# A fitted model's guesses (not first-principles results)

Task: estimate the ML-r²SCAN with HSE06 band edges result for phosphorus-site carbon (CP) in NaP (sodium monophosphide) (P2<sub>1</sub>2<sub>1</sub>2<sub>1</sub>, no. 19) (in the growth environment that most promotes this defect) (remark: further charges may be stable).
Answer: formation energy with Fermi level in mid gap 2.6 eV

Q: What does ML-r²SCAN with HSE06 band edges give for zinc-site aluminum (AlZn) in ZnSb<sub>2</sub>O<sub>4</sub> (zinc antimonite) (P4<sub>2</sub>/mbc, no. 135) (in the growth environment that most promotes this defect) (remark: further charges may be stable)?
A: The formation energy with Fermi level in mid gap is -0.1 eV.

Q: What does ML-r²SCAN+D3 give for a-Si<sub>0.07</sub>As<sub>0.35</sub>Se<sub>0.58</sub> (remark: a learned potential made the glass)?
A: The formation energy is -0.1 eV/atom.

Task: estimate the ML-r²SCAN result for LaTi<sub>3</sub>Pt<sub>2</sub> (I4mm, no. 107).
Answer: bulk modulus 119 GPa

Task: estimate the ML-r²SCANh result for NiPb2O5 (Pnma).
Answer: electronic permittivity 6.3

Q: What does ML-r²SCAN give for Cd<sub>6</sub>TiO<sub>8</sub> (Fm-3m, no. 225)?
A: The mean lattice thermal conductivity with one isotope of each element at 300 K by the Boltzmann equation in r2SCAN is 4 W/(m K).

Q: What does ML-r²SCAN give for BaMg(CO3)2 (C2/m) (at 300 K)?
A: The isotopically pure lattice thermal conductivity is 1.7 W/(m K).

Q: What does ML-r²SCAN+D3 give for a-Ga<sub>0.12</sub>Si<sub>0.09</sub>S<sub>0.79</sub> (remark: a learned potential made the glass)?
A: The predicted gap without tail states is 2.0 eV.